A fitted model's guesses for real and hypothetical materials (not first-principles results).

Within ML-r²SCAN, the (101) surface of Sc3 Ti5 (space group I4/mmm) is found to have an E_vac − EF of 3.43 eV.

Within ML-r²SCAN, the (001) surface of O4 Os1 Y1 (space group I4_1/a) (from the bulk band edges) is found to have an ionization potential (IP) of 5.80 eV.

amorphous C0.48Bi0.27Mo0.25 (ρ = 2.412 g/cm³) was studied in ML-r2SCAN+rVV10 (remark: a learned potential made the glass), where its modulus of elasticity in tension equals 116 GPa.

C14H11LiO4 (space group P-1) was studied in ML-HSE, where its estimated VBM–CBM gap equals 3.57 eV.

Fr2 Hg1 Te2 (space group Ibam) was studied in ML-r²SCAN, where its high-frequency dielectric constant ε∞ (r2SCAN) equals 5.06.

The (10-10) surface of Ac1 H6 Ru1 Tl1 (space group P3m1) (from the bulk band edges) was studied in ML-HSE, where its ionization potential (IP) equals 4.32 eV.

Within ML-r²SCAN, a dilute Pt dopant in face-centered cubic Pb is found to have a solution energy E_sol (elemental solute reference) of 0.03 eV.

Within ML-r2SCAN+rVV10, amorphous Ga73In17Te10 oxide (remark: a learned potential made the glass) is found to have a modulus of elasticity in tension of 105 GPa.

Within ML-r2SCAN+rVV10 with HSE06 band edges, I4/mmm Ba4As2O(001) on F-43m ZnSe(110) is found to have a hole barrier from Ba4As2O into ZnSe of 1.19 eV.

The (110) surface of LiMgP (space group F-43m) was studied in ML-r2SCAN+rVV10, where its ionization potential (IP) equals 4.77 eV.

Within ML-r2SCAN+rVV10, Ni3Sn4(100) grown on LaOSe(201) (Cmce), lattice match 4 (remark: this method failed a lab check) is found to have a work of separation of 1.57 J m-2.

the ZrO2/Mn3Fe interface was studied in ML-r²SCAN (remark: a learned potential made the glass; this method failed a lab check), where its eWF equals 4.23 eV.

The (001) surface of Ge4 Sc1 Zr1 (space group Pmmn) was studied in ML-r²SCAN, where its r²SCAN adsorption energy of O equals -0.38 eV.

The (001) surface of C11H12N2O9 (space group P-1) was studied in an ML model of the study of adsorption in HSE06+D4 (starting from r2SCAN+rVV10's structures), where its E_ads(O) from HSE06+D4 equals 3.01 eV.

Within ML-r²SCAN, Sc6 Ti8 Zr1 (space group Fm-3m) is found to have a modulus of rigidity of 35.5 GPa.

amorphous Nb0.36Si0.33H0.31 (ρ = 2.326 g/cm³) was studied in ML-r2SCAN+rVV10 (remark: a learned potential made the glass), where its modulus of elasticity in tension equals 161 GPa.

Within an ML model of a dielectric-dependent hybrid + spin-orbit coupling, the K0.5Ag0.5SbO3/SrSnO3 interface grown on KTaO3(001) (remark: this method failed a lab check) is found to have an electron barrier from K0.5Ag0.5SbO3 into SrSnO3 of 2.40 eV.

Within ML-r2SCAN+rVV10, the (210) surface of As3 Mg7 Nd7 Pr4 (space group P4_2/nnm) is found to have an E_vac − EF of 3.18 eV.

Within ML-r2SCAN+rVV10 with HSE06 band edges, a missing aluminum atom in Al8 Ba2 S13 (space group Pm) (growth conditions giving the lowest defect formation energy) (remark: further charges may be stable) is found to have a defect formation energy E^f for a mid-gap Fermi level of 1.04 eV.

Within ML-r²SCAN, Zr3Pt2C2Se (space group P2) is found to have a formation energy per atom of -0.96 eV/atom.

NiAl(110) deposited on LaScO3(100) was studied in ML-r2SCAN+rVV10 with HSE06 band edges, where its n-SBH equals 2.21 eV.

Within ML-r²SCAN, Ba1 Nb4 O6 (space group P4/mmm) is found to have an incompressibility of 206 GPa.

Within ML-RPBE, the (110) surface of Hf1 Ru2 Sb1 (space group Fm-3m) is found to have an adsorption energy of OH calculated with the RPBE functional of -0.95 eV.

Within ML-r2SCAN+rVV10, Ge2 Li1 Te3 (space group I4_122) is found to have an estimated VBM–CBM gap of 0.00 eV.